Machine-learning estimates, not calculations

{"compound": "Nb2C(100)/Ca4Bi2O(001) junction", "method": "ML-predicted r2SCAN+rVV10", "remark": "this method failed a lab check: work of separation", "work of separation (WoS) [J/m²]": 1.9}